ML estimates for known or invented materials:

When CaLa8Rh4 (C2/m) is calculated with ML-DFT (r2SCAN), the v$_{m}$ is 1.56 km s⁻¹.